trigonal Pt2Pd13Ag8Mg5 (P3) by ML-r2SCAN => ε_2^inter(1.5 eV) 21
HfZr9In2 (P4/mmm) by ML-r2SCAN+rVV10 => ε_2^inter(0.5 eV) 93
Ti2CrPd (Pmmn) by ML-r2SCAN => bandwidth of hyperbolic dispersion 0.00 eV
rhombohedral Sn2Hf5 (R-3m) by ML-r2SCAN => vibrational Helmholtz free energy at 200 K -13 meV atom⁻¹
hexagonal Bi2PdMg6 (P-62m) by ML-r2SCAN => elastic tensor component C33 67 GPa
CsV4S8 (C2), at 300 K by ML-r2SCAN => median group velocity of heat-carrying phonons 2.1 km/s
orthorhombic CaBa7B4N8F4 (Pnma) by ML-r2SCAN => vibrational Helmholtz free energy at 1000 K -287 meV atom⁻¹
monoclinic W2AgYO8 (C2/m) by ML-r2SCAN => Debye temperature from the mean phonon frequency 694 K